Machine-learning estimates, not calculations

P63/mmc Ti3Al(10-10) on Pnnm CaCl2(100) by estimated r2SCAN+rVV10 (remark: this method failed a lab check: work of separation) => ideal work of separation 0.86 J/m2
R-3c AlF3(10-11) on P-6m2 GaSe(0001) by estimated r2SCAN+rVV10 => ideal work of separation 0.2 J/m2
orthorhombic V₆Si₅ (110) on a NaCl-type NaI (100) substrate by estimated r2SCAN+rVV10 (remark: this method failed a lab check: work of separation) => ideal work of separation 0.37 J/m2
H-phase Ti₂AlN (0001) on an A15 Cr₃Si (100) substrate by estimated r2SCAN+rVV10 => ideal work of separation 4.92 J/m2
tetragonal Nb₄N₅ (001) on an orthorhombic inverse perovskite Sr₃SiO (100) substrate by estimated r2SCAN+rVV10 (remark: this method failed a lab check: work of separation) => ideal work of separation 1.57 J/m2
zircon-type TaBO₄ (110) on a zircon-type NbBO₄ (110) substrate by estimated r2SCAN+rVV10 => ideal work of separation 1.24 J/m2
orthorhombic InPO₄ (011) on a cubic ZnS (100) substrate by estimated r2SCAN+rVV10 => ideal work of separation 1.44 J/m2
P-6m2 ZrTe(10-11) on Cmc21 WP2(010) by estimated r2SCAN+rVV10 => ideal work of separation 2.71 J/m2
cubic PdCu₃ (100) on a cubic TaC (100) substrate by estimated r2SCAN+rVV10 => ideal work of separation 2.59 J/m2
monoclinic NbAs₂ (001) on a MgCu2-type NdPt₂ (111) substrate by estimated r2SCAN+rVV10 => ideal work of separation 3.55 J/m2
cubic PrH₂ (110) on an orthorhombic La₂TiO₅ (001) substrate by estimated r2SCAN+rVV10 (remark: this method failed a lab check: work of separation) => ideal work of separation 1.89 J/m2
Cu3Au-type HfIr₃ (100) on a hexagonal YSi₂ (101̄1) substrate by estimated r2SCAN+rVV10 => ideal work of separation 4.81 J/m2
cubic TaC (100) on a hexagonal BeO (112̄0) substrate by estimated r2SCAN+rVV10 (remark: this method failed a lab check: work of separation) => ideal work of separation 2.32 J/m2
face-centered cubic Au (111) on a rhombohedral GeSb₂Te₄ (0001) substrate by estimated r2SCAN+rVV10 (remark: this method failed a lab check: work of separation) => ideal work of separation 0.73 J/m2
tetragonal Nb₅Te₄ (110) on a trigonal Ge₂Sb₂Te₅ (0001) substrate by estimated r2SCAN+rVV10 (remark: this method failed a lab check: work of separation) => ideal work of separation 0.31 J/m2
cubic V₃Sb (111) on a cubic CeO₂ (111) substrate by estimated r2SCAN+rVV10 (remark: this method failed a lab check: work of separation) => ideal work of separation 3.39 J/m2
Cmcm HfSi2(010) on P63/m Nb3Se4(10-10) by estimated r2SCAN+rVV10 => ideal work of separation 1.57 J/m2
rhombohedral KErS₂ (101̄4) on an orthorhombic Ag₅SbS₄ (010) substrate by estimated r2SCAN+rVV10 => ideal work of separation 0.57 J/m2
bct In (101) on a tetragonal Ba₂HfS₄ (110) substrate by estimated r2SCAN+rVV10 (remark: this method failed a lab check: work of separation) => ideal work of separation 0.49 J/m2
trigonal CaCd₂Sb₂ (0001) on a trigonal CaMg₂Bi₂ (0001) substrate by estimated r2SCAN+rVV10 => ideal work of separation 1.19 J/m2
trigonal Sb₂Te (0001) on a cubic Nb₃Ge (111) substrate by estimated r2SCAN+rVV10 => ideal work of separation 2.51 J/m2
trigonal IrGe₄ (0001) on a hexagonal GaN (0001)A substrate by estimated r2SCAN+rVV10 (remark: this method failed a lab check: work of separation) => ideal work of separation 3.31 J/m2
orthorhombic Hf₃AlN (001) on an orthorhombic CuSbS₂ (001) substrate by estimated r2SCAN+rVV10 (remark: this method failed a lab check: work of separation) => ideal work of separation 2.93 J/m2
hexagonal NbSe₂ (0001) on an orthorhombic Pb₂OClF (010) substrate by estimated r2SCAN+rVV10 (remark: this method failed a lab check: work of separation) => ideal work of separation 0.21 J/m2